W2S in Pmm2
functional: ML-r2SCAN
elastic modulus: 159 GPa

GaSbS in P2_13
functional: ML-r2SCAN
elastic modulus: 60 GPa

Ag4Hg2Ge2SeS7 in C2/m
functional: ML-r2SCAN
elastic modulus: 34.4 GPa

Ni6TeS2 in P4/nmm
functional: ML-r²SCAN+rVV10
elastic modulus: 112 GPa

Sr4Cd8In3Bi in P4/mmm
functional: ML-r2SCAN
elastic modulus: 48.7 GPa

Lu4Ti4AlRe2Sb in Cmm2
functional: ML-PBEsol
elastic modulus: 123 GPa

CaZr2O2(PO4)2 in P1
functional: ML-r2SCAN
elastic modulus: 120 GPa

CaNi4Al3 in Fmmm
functional: ML-r2SCAN
elastic modulus: 143 GPa

SrInUSe3 in Cmcm
functional: ML-r²SCAN+rVV10
elastic modulus: 42.3 GPa

NaSr2RuNb2O9 in P4mm
functional: ML-PBEsol
elastic modulus: 239 GPa

BaLuInO4 in Pca2_1
functional: ML-r2SCAN
elastic modulus: 141 GPa

Fe8Zn in R-3
functional: ML-r2SCAN
elastic modulus: 170 GPa

Sr5BaSi2 in Immm
functional: ML-r2SCAN
elastic modulus: 33.2 GPa

NaH21C24Br8O7 in Cc
functional: ML-r²SCAN+rVV10
elastic modulus: 13.7 GPa

LaY3In3Si2Ni2Ir in P2/m
functional: ML-r2SCAN
elastic modulus: 116 GPa

NiRh3Si8 in Pm-3m
functional: ML-r2SCAN
elastic modulus: 112 GPa

UNi4Zn in F-43m
functional: ML-r2SCAN
elastic modulus: 176 GPa

Ca2Ni2Ir2RuO11 in Pm
functional: ML-r2SCAN
elastic modulus: 199 GPa

Sc5TiCo5PtAu4 in C2
functional: ML-r2SCAN
elastic modulus: 138 GPa

Y3Ti4MnInS9 in P3m1
functional: ML-r²SCAN+rVV10
elastic modulus: 101 GPa

W4In4Se11S in P-3m1
functional: ML-r²SCAN+rVV10
elastic modulus: 55 GPa

La2CdC in P6_3/mmc
functional: ML-PBEsol
elastic modulus: 38.8 GPa

BaMoO2H4 in P1
functional: ML-r2SCAN
elastic modulus: 51 GPa

Ta3Nb3Te2S2 in I4/mmm
functional: ML-r²SCAN+rVV10
elastic modulus: 104 GPa